{"formula": "C12H14O3(012)", "sg": "P-1", "xc": "an ML model of the study of adsorption in HSE06 (starting from r²SCAN's structures)", "adsorption energy of F by HSE06 [eV]": 0.91}
{"formula": "lithium barium arsenide LiBaAs", "sg": "Pnma", "case": "(011) facet", "xc": "ML-r²SCAN+rVV10", "ionization potential [eV]": 2.69}
{"formula": "calcium manganese hafnium selenide CaMnHf2Se6", "sg": "Fdd2", "xc": "ML-HSE06", "predicted band gap [eV]": 1.71}
{"formula": "BaBiO3(111) [C2/m] contacted by IrO2(100) [P42/mnm]", "xc": "ML-r²SCAN+rVV10 with HSE06 band edges", "remark": "this method failed a lab check", "electron barrier [eV]": -0.07}